Estimated by a model fitted to DFT

We ran ML-predicted HSE06 on a pair made of a missing O atom and interstitial vanadium in rutile SnO2 (space group P42/mnm) and found that its binding energy Eb (energy released on pairing) for (v_{O}–vanadium_{i})^{•••} from v_{O}^{•} + vanadium_{i}^{••} is 0.42 eV.